Machine-learning estimates:

ML-hybrid DFT (HSE06) run on BaGdZn3AlO7 (P63mc) finished: electronic permittivity = 3.50
ML-hybrid DFT (HSE06) run on Li2BaSrH6 (Fm-3m) finished: electronic permittivity = 4.05
ML-r2SCAN and r2SCAN+rVV10 run on MgBeS2 (I-42d) finished: electronic permittivity = 4.40
ML-hybrid DFT (HSE06) run on Fr2Li3AgF7 (C2/m) finished: electronic permittivity = 2.40
ML-hybrid DFT (HSE06) run on LiCaPa2TeF11 (P-1) finished: electronic permittivity = 3.11
ML-hybrid DFT (HSE06) run on Te17H26C17N2O10 (P-1) finished: electronic permittivity = 5.72
ML-hybrid DFT (HSE06) run on BeSe (Cmce) finished: electronic permittivity = 5.34
ML-DFT (r2SCAN) run on MgB2Se4 (I-4) finished: electronic permittivity by r2SCAN = 6.20
ML-DFT (r2SCAN) run on KTi2SbO6 (Pma2) finished: electronic permittivity = 4.37
ML-hybrid DFT (HSE06) run on Ba2ZrO4 (Pbam) finished: electronic permittivity = 3.84
ML-DFT (r2SCAN) run on CaGe2S5 (Cmce) finished: electronic permittivity by r2SCAN = 5.30
ML-DFT (r2SCAN) run on CaVO3Cl (Pnma) finished: electronic permittivity = 3.81
ML-DFT (r2SCAN) run on Ca2Zr3O8 (C2/m) finished: electronic permittivity by r2SCAN = 3.74
ML-HSE06, on the structure from r2SCAN run on Sm2YZr3NO9 (P3m1) finished: electronic permittivity in HSE06 = 4.47
ML-r2SCAN+U and HSE06 run on CoWO3(SeO4) (P-1) finished: electronic permittivity = 3.76
ML-DFT (r2SCAN) run on Ba7Tl14InSn7Se29 (P-421c) finished: electronic permittivity by r2SCAN = 7.94
ML-hybrid DFT (HSE06) run on K3Co(CS)6 (P21/c) finished: electronic permittivity = 3.47
ML-DFT (r2SCAN) run on C15H15FN2OS (Cc) finished: electronic permittivity by r2SCAN = 2.90
ML-hybrid DFT (HSE06) run on SbS2 (C2/m) finished: electronic permittivity = 10.2
ML-DFT (r2SCAN) run on Ga2Si4O11 (P-1) finished: electronic permittivity by r2SCAN = 2.55
ML-r2SCAN+rVV10 and HSE06 run on K3Li2Ca5Zn5Br25 (C2/c) finished: electronic permittivity = 3.02
ML-hybrid DFT (HSE06) run on Na7LaTa2PdO11 (C2) finished: electronic permittivity = 3.44
ML-r2SCAN and r2SCAN+rVV10 run on Ba2SrS3 (P-3m1) finished: electronic permittivity = 4.39
ML-r2SCAN and r2SCAN+rVV10 run on NiTeO3 (Fmmm) finished: electronic permittivity = 4.87
ML-hybrid DFT (HSE06) run on CsRaScSnF10 (P21/c) finished: electronic permittivity = 2.15
ML-r2SCAN and r2SCAN+rVV10 run on La2YBi9S18 (P2/m) finished: electronic permittivity = 9.8
ML-HSEsol run on PClF2 (Ama2) finished: electronic permittivity = 2.26
ML-PBEsol+U run on Sr3IrO6 (C2/m) finished: electronic permittivity = 6.29
ML-r2SCANh run on KNbCuSbS4 (P21/c) finished: electronic permittivity = 7.46
ML-hybrid DFT (HSE06) run on MnV2Se2S2 (C2/m) finished: electronic permittivity = 10.5
ML-r2SCAN and HSE06 run on Y4MnOS6 (P63mc) finished: electronic permittivity = 6.31
ML-hybrid DFT (HSE06) run on Zn2BeS4 (I-42m) finished: electronic permittivity = 5.20